Every entry in this file is a machine-learned estimate of what the listed functional would return, not a calculated or measured result. Some random noise has been added.

For a system consisting of an interstitial Al atom attached to a cluster of four Te substituted next to a vacancy in germanium (remark: all defects neutral), the ML-predicted HSE06 stepwise interstitial binding energy is 1.2 eV.
For the pair binding strength (energy by which the neutral pair lies below its separate neutral constituents) for the nearest-neighbour configuration of O at a site normally held by Si and one Cr atom in place of a host Ge atom in SiGe, ordered as zinc blende (the real alloy is random), the ML-predicted HSE06 value is 2.1 eV.
In the ML-predicted HSE06 description of Si (Fd-3m) containing substitutional C on the Si site and Ag at a site normally held by Si as nearest neighbours, the pair binding strength (energy by which the neutral pair lies below its separate neutral constituents) is 1.11 eV.
System: the defect in Si made by adding an extra Zn atom between lattice sites to the Ga4V complex (remark: all defects neutral); functional: ML-predicted HSE06; incremental interstitial binding energy: about 2.4 eV.
Result for Zr on a host lattice site and substitutional As in adjacent positions in the germanium lattice, ML-predicted HSE06 level, neutral binding energy (referenced to the two isolated neutral defects, positive if pairing is favoured): 1.3 eV.
Entry for the Ru-on-Ge substitution next to Ru at a site normally held by Ge in SiGe, ordered as zinc blende (the real alloy is random): ML-predicted HSE06 binding energy (cost of moving the two defects far apart, all species neutral) = 0.5 eV.
At the ML-predicted HSE06 level, the incremental binding energy (separate cluster and interstitial minus the combined complex, all neutral) for one S atom in an interstitial position bound to a vacant site bordered by three Ga in substitutional positions in silicon is about 6.1 eV.
For the Bi3V complex in Ge (Fd-3m) after capturing an interstitial Cr atom (remark: all defects neutral), ML-predicted HSE06 gives the interstitial trapping energy as 1.4 eV.
The ML-predicted HSE06 value of the pair binding energy (energy of the isolated neutral defects minus that of the neutral pair) for the nearest-neighbour configuration of substitutional Se on the Ge site and a single H atom replacing Ge in SiGe, ordered as zinc blende (the real alloy is random) is about 1.9 eV.
Applied to a monovacancy with four Te substituted in its first shell in Si (Fd-3m), ML-predicted HSE06 gives the total binding energy (fully separated minus clustered, neutral charge states throughout) as 11.2 eV.
Our ML-predicted HSE06 estimate of the binding energy (neutral pair relative to its separate neutral parts, positive if bound) for a defect pair in SiGe, ordered as zinc blende (the real alloy is random) with a single Ru atom replacing Ge next to an empty Si lattice site is 1.8 eV.
Going by ML-predicted HSE06, the neutral-state binding energy for one N atom in an interstitial position adjacent to the Cu_Si substitutional defect in silicon should be 1.30 eV.
The defect-pair binding energy obtained with ML-predicted HSE06 for the nearest-neighbour pair of P occupying one Si site and one Au atom in an interstitial position in SiGe, ordered as zinc blende (the real alloy is random) (remark: all defects neutral) is 0.8 eV.
Entry for interstitial Cl trapped by the dopant-decorated vacancy N4V in germanium (remark: all defects neutral): ML-predicted HSE06 incremental interstitial binding energy = 3.0 eV.
For Re occupying one Si site and a single Re atom replacing Si side by side in Si, we find the ML-predicted HSE06 pair stabilization energy (energy saved by combining two neutral defects into a neutral complex) to be 1.4 eV.
